At the ML-r2SCAN meta-GGA level, a-(TiO₂)₀.₈(BaO)₀.₂ (remark: a learned potential made the glass) shows a total dielectric constant (electronic + ionic) of 24.7. At the ML model of a dielectric-dependent hybrid+SOC level, the BaSnO₃–LaAl₀.₅Sc₀.₅O₃ heterointerface on a (001) SrTiO₃ substrate (remark: this method failed a lab check) shows a band offset CBM(LaAl₀.₅Sc₀.₅O₃) − CBM(BaSnO₃) of 3.28 eV. According to an ML model of a dielectric-dependent hybrid+SOC, the β-Al₁.₅Ga₀.₅O₃–β-Al₁.₅In₀.₅O₃ heterointerface on a (2̄01) β-Al₀.₅Ga₁.₅O₃ substrate (remark: this method failed a lab check) has a band offset CBM(β-Al₁.₅In₀.₅O₃) − CBM(β-Al₁.₅Ga₀.₅O₃) of -0.30 eV. According to ML-HSE06 on a learned potential's paths, Sc vacancy (Vac_Sc) diffusion in scandium lutetium oxide (ScLuO₃) in Pnma (ion charge: 3, path: the easiest) has an Em of 2.79 eV. According to ML-r2SCAN+rVV10, the InGeAs (010) surface in Imm2 (from the bulk band edges) has an ionization potential (IP) of 4.67 eV. According to ML-r2SCAN meta-GGA, Al₂Rh₄FeB₂As in P4/mbm has an estimated bandgap energy of 0.00 eV. At the ML-r2SCAN meta-GGA level, a-Si₄₅Sb₁₇Te₂₀Se₁₈ (remark: a learned potential made the glass) shows a total dielectric constant (electronic + ionic) of 14.3. At the ML-HSE06 hybrid DFT level, Sm2Hg7Ir7S17 in P-1 (remark: 4f levels left out) shows an estimated bandgap energy of 0.06 eV. At the ML-r2SCAN+rVV10 with HSE06 band edges level, a film of perovskite YScO₃ (100) on tetragonal ZnSnAs₂ (110) shows a band offset VBM(YScO₃) − VBM(ZnSnAs₂) of -2.96 eV. According to ML-r2SCAN meta-GGA, Rh₄Cu₂Co₈Se₁₁S₁₃ in Cmmm has a G of 53 GPa. According to an ML model of the study of adsorption in HSE06 (starting from r2SCAN's structures), the (001) surface plane of tantalum germanide (Ta₁₃Ge₂) in P1̄ has an E_ads(F) from HSE06 of -2.26 eV. According to ML-r2SCAN with hybrid band edges, the interface between a-LuO₀.₉₁N₀.₃₉ and GaN (remark: a learned potential made the glass; this method failed a lab check) has an electron tunneling barrier of 0.80 eV. According to ML-r2SCAN meta-GGA, the (02-21) surface of K4Y3BiO8 in R-3m (from the bulk band edges) has an ionization potential (IP) of 3.65 eV. According to ML-r2SCAN+rVV10, C2/m TaSb2(001) on Pm-3n V3Si(110) (remark: this method failed a lab check) has a work of separation of 4.22 J/m2. According to ML-r2SCAN meta-GGA, SrY5Ag6 in Cmmm has an average linear thermal expansivity at T = 300 K of 14.3 10⁻⁶/K. At the ML-r2SCAN+rVV10 level, a neutral S vacancy in YAu3S3 in R-3 (S-rich) shows a defect formation energy of 1.89 eV. At the ML-r2SCAN meta-GGA level, Zr on diamond(110) shows an interface energy E_int of 2.31 J/m2. At the ML-r2SCAN meta-GGA level, Mg4InGa2 in P42/nmc shows an estimated bandgap energy of 0.00 eV. At the ML-r2SCAN on a learned potential's paths level, interstitial Au diffusion in BaMgAu intermetallic in Pnma (path: the easiest) shows an Em of 0.45 eV. According to ML-r2SCAN meta-GGA, a-(TiO₂)₀.₇₈₇(Sc₂O₃)₀.₁₂₄(SiO₂)₀.₀₉ (remark: a learned potential made the glass) has a total dielectric constant (electronic + ionic) of 24.6. At the ML-r2SCAN with HSE06 band edges level, ScB₁₂/O-terminated diamond (110) (remark: this method failed a lab check) shows a ΦBn of 3.07 eV. According to ML-r2SCAN meta-GGA, Zr3ScGaPd3Au3 in Pm has an estimated bandgap energy of 0.00 eV. At the ML-HSE06+SOC level, the Al₀.₆₈₇₅Ga₀.₃₁₂₅As–AlAs₀.₉₃₇₅P₀.₀₆₂₅ heterointerface on a (110) GaAs substrate (remark: this method failed a lab check) shows a band offset VBM(Al₀.₆₈₇₅Ga₀.₃₁₂₅As) − VBM(AlAs₀.₉₃₇₅P₀.₀₆₂₅) of 0.22 eV. At the ML-r2SCAN+rVV10 level, rubidium barium uranium selenide (Rb₃Ba₂USe₆) in C2/m shows a formation energy of -1.80 eV/atom.